Learned estimates of DFT results for real and hypothetical materials (not calculations):

[ML-r²SCAN] amorphous Al2O3 with a largely disordered Lu3Ba overlayer (remark: a learned potential made the glass; this method failed a lab check): EWF = 3.16 eV
[ML-r2SCAN with HSE06 band edges] PdSn3 contact on Ge(111) (remark: this method failed a lab check): Schottky barrier Φn = 0.68 eV
[ML-r²SCAN] orthorhombic magnesium germanium nitride in Pna2_1, orthorhombic, (100) slab, from the bulk band edges: ionization energy = 5.83 eV
[ML-HSE06] triclinic C12H10Eu2O16 in P-1, triclinic, Al-for-Eu substitution (remark: further charges may be stable): (+/0) charge transition level above the VBM = 0.81 eV
[ML-r²SCAN] TiPt9In2 in P4/mmm, In and Ti on each other's sites, charge: 0: antisite pair formation energy (nearby sites) = 0.01 eV
[an ML model of a dielectric-dependent hybrid + spin-orbit coupling] KSbO3/PbTiO3 heterostructure, coherently strained to (001)-oriented SrZr0.25Ti0.75O3 (remark: this method failed a lab check): valence band offset (KSbO3 relative to PbTiO3) = -1.49 eV
[ML-r2SCAN+rVV10] NbSrOx glass (Nb:Sr = 64:36) (remark: a learned potential made the glass): ΔE_form = -3.06 eV per atom
[ML-r2SCAN+rVV10] orthorhombic chromium trioxide in Aea2, orthorhombic, (100) slab: ionization energy = 8.68 eV
[ML-r²SCAN] Mg10FeCoAu4 in Pbam: ħω_p = 3.21 eV
[ML-r2SCAN+rVV10] ML PdSe2 in contact with Ti(0001): ideal work of separation (unrelaxed) = 5.81 J/m2
[ML-HSE06] CsCeZnS3 in Cmcm: electronic dielectric constant = 4.14
[ML-r2SCAN+rVV10] Pb(111)/MoO2(100) interface (remark: this method failed a lab check): separation work = 0.71 J/m2
[ML-r²SCAN] tetragonal Al4GaFe5 in P4/mmm, tetragonal, (103) slab: E_vac − EF = 4.49 eV
[an ML model of the study of adsorption in HSE06 (starting from r2SCAN's structures)] orthorhombic Sc2B in Pnma, orthorhombic, (011) slab: H adsorption energy (HSE06) = -1.30 eV
[ML-r²SCAN] Nd2BeO4 in P21/c: hole eff. mass = 3.09 m0
[ML-DD-RSH-CAM] monoclinic Sn2InBi3Se8 in C2/m, monoclinic, N-for-Se substitution (remark: further charges may be stable): (0/-) charge transition level above the VBM = 0.00 eV
[ML-HSE06] orthorhombic W4H12I5N in Pmmn, orthorhombic: predicted energy gap = 2.11 eV
[ML-r²SCAN] rhombohedral Pt4Hf8Ba9 in R-3, rhombohedral: plasma energy ħω_p (r2SCAN) = 1.47 eV
[ML-r²SCAN] amorphous B52H17N21Si10 at 1.718 g/cm³ (remark: a learned potential made the glass): low-frequency dielectric constant = 7.16
[ML-r²SCAN] tetragonal TlAuRh2 in P4/mmm, tetragonal: shear modulus G = 50 GPa
[ML-r²SCAN] AgIr5P in P4/mmm, (101) surface: surface energy γ = 1.88 J/m2
[ML-PBEsol] rhombohedral Y8As3Se5 in R-3m, rhombohedral: electron-phonon resistivity at 300 K = 20.6 μΩ·cm
[ML-r2SCAN+rVV10 with HSE06 band edges] tetragonal GaAg2BTe4 in I-4, tetragonal, B-on-Ga antisite, defect formation energy minimized over growth conditions (remark: further charges may be stable): E_form (EF at midgap) = 0.51 eV
[ML-r2SCAN+U] triclinic PaCrLi4O6 in P-1, triclinic, T/K = 300: phonon thermal conductivity of the isotopically pure crystal = 4.1 W/mK
[ML-HSE06] tetragonal NaBaGe3B3 in I4_1/acd, tetragonal, (001) slab, from the bulk band edges: ionization energy = 2.91 eV
[ML-r²SCAN] Ca contact on AlN(0001): energy per unit interface area = 1.14 J/m2
[ML-r²SCAN] Hf4NiGe4 in P4/mmm: ΔHf = -0.63 eV per atom
[ML-r2SCAN and r2SCAN+rVV10] rhombohedral In4CdP4Se in R3m, rhombohedral: static k value = 12.1
[ML-r²SCAN] tetragonal Ge3Cu2Zn in P4/mmm, tetragonal: K0 = 95 GPa
[ML-DD-r2SCANH with spin-orbit coupling] AcLa2GaO6 in P4mm: predicted energy gap = 5.04 eV
[ML-HSE06 + spin-orbit coupling] Ga0.3125In0.6875As/Al0.3125In0.6875As heterostructure, coherently strained to (001)-oriented AlP0.25Sb0.75 (remark: this method failed a lab check): conduction band offset (In0.6875Al0.3125As relative to In0.6875Ga0.3125As) = 0.38 eV
[ML-r²SCAN] amorphous HfO2 with a largely disordered PdMo overlayer (remark: a learned potential made the glass; this method failed a lab check): EWF = 4.29 eV